Please note that all values here are machine-learned estimates of the indicated method's results, not actual calculations or measurements. Some random noise has been added.

With exchange and correlation described by ML-estimated r2SCAN, the relaxed interfacial work of separation for the NiAl(110)/WSi-ended W5Si3(110) (W5Si3 structure) junction incorporating H at 3.7 atoms per nm² (remark: not checked against measurements) is about 2.6 J/m².
With exchange and correlation described by ML-estimated r2SCAN, the relaxed interfacial work of separation for Cu(111) on RuO2(100) (rutile structure) with F at a coverage of 0.55 ML where the two meet (remark: not checked against measurements) is 1.0 J/m².
Density functional theory with ML-estimated r2SCAN puts the interfacial work of separation (both surfaces relaxed, impurity retained by the one that binds it more strongly) for the Ti(0001)/Ga-ended Ti2GaC(0001) (211 MAX structure) stack with 5.3 atoms of Cr per square nanometre between the layers (remark: not checked against measurements) at 3.8 J/m².
Our ML-estimated r2SCAN+rVV10 estimate of the relaxed adhesion energy (work per area to split the interface, minimized over which surface keeps the impurity) for Pd(001) on C-ended WC(0001) (tungsten carbide structure) with C at 9.1 atoms per nm² trapped beneath the film (remark: this method has passed no lab check, and failed one on pairs that react) is 2.43 J/m2.
This section concerns the Zr(0001)/TiSi(110) (FeB structure) boundary decorated with Mn impurities at 6.1e14 cm⁻² (remark: this method has passed no lab check, and failed one on pairs that react), whose relaxed separation work (lower of the values for leaving the impurity on the film or on the substrate) in ML-estimated r2SCAN+rVV10 is 3.67 J/m².
As for Pt(111) on fluorite-type SrF2(110) with an amount of Cr equivalent to 0.73 ML trapped beneath the film (remark: this method failed a lab check: a work of adhesion's change between two substrates), the work of separation after relaxation with ML-estimated r2SCAN+rVV10 comes out at 1.39 J/m2.
Turning to the Pt3Sn(111)/rutile-type MgF2(101) junction incorporating a sheet density of 5.9e14 F atoms per cm² (remark: this method failed a lab check: a work of adhesion's change between two substrates), the ML-estimated r2SCAN+rVV10 relaxed separation work (lower of the values for leaving the impurity on the film or on the substrate) amounts to 1.1 J/m².
Our ML-estimated r2SCAN+rVV10 estimate of the separation energy per unit area (after relaxation, impurity kept on the side that minimizes the energy) for the interface between Bi(0001) and MoO2(-101) (tugarinovite structure) containing 3.0 S atoms per square nanometre (remark: this method has passed no lab check, and failed one on pairs that react) is 0.4 J/m2.
The relaxed film-substrate work of separation that ML-estimated r2SCAN+rVV10 assigns to the Sn(100)/Mo-ended SrMoO3(001) (cubic perovskite structure) interface after the addition of N at 0.80 monolayer coverage (remark: this method has passed no lab check, and failed one on pairs that react) is about 0.7 J/m².
Checked the ML-estimated r2SCAN relaxed separation work for the Al(111)/tugarinovite-type MoO2(010) interface with F at an areal density of 3.7 nm^-2 (remark: not checked against measurements) and got 1.4 J/m2.
Note that the ML-estimated r2SCAN relaxed separation work for the Ru(0001)/β-silicon nitride-type Si3N4(10-10) interface after the addition of 4.5 atoms/nm² of Mg (remark: not checked against measurements) is 2.9 J/m2.
The ML-estimated r2SCAN result for the relaxed film-substrate work of separation of an interface holding H impurities at 1.4e15 cm⁻² between K(110) and C-ended ζ-Fe2N-type W2C(110) (remark: not checked against measurements) is 1.5 J/m².
Entry for an overlayer of Cu(001) on TaN-ended Ta2N(-12-11) (ε-Fe2N structure) with 1/2 ML of Cl at the buried interface (remark: this method has passed no lab check, and failed one on pairs that react): ML-estimated r2SCAN+rVV10 film-substrate work of separation (including relaxation, with the impurity remaining on the surface where it is more stable) = about 0.5 J/m².
ML-estimated r2SCAN predicts the separation energy per unit area (after relaxation, impurity kept on the side that minimizes the energy) for HfO2(001) (baddeleyite structure) coated with Sn(100), with 3.8e14 atoms/cm² of B at the boundary (remark: not checked against measurements) to be 0.6 J/m².
For Co(0001) bonded to corundum-type In2O3(01-12) with 12.6 atoms/nm² of B in between (remark: this method failed a lab check: a work of adhesion's change between two substrates), we find the ML-estimated r2SCAN+rVV10 relaxed separation energy per unit area to be about 2.3 J/m².
